Machine-learning estimates, not calculations

compound & functional & remark & work of separation [J/m²] \\
\hline
Na(110) on top of YAlO3(010) & ML-predicted r²SCAN+rVV10 & this method failed a lab check: a work of adhesion's change between two substrates & 1.78 \\
YbPd(110) (Pm-3m)/SrPd5(0001) (P6/mmm) & ML-predicted r²SCAN+rVV10 & - & 3.36 \\
P4/nmm ZrSiS(001) on P-1 HfZrO4(001) [baddeleyite (001)] & ML-predicted r²SCAN+rVV10 & this method failed a lab check: work of separation & 1.87 \\
Pnma BaCl2(100) on P41212 TeO2(101) & ML-predicted r²SCAN+rVV10 & - & 0.48 \\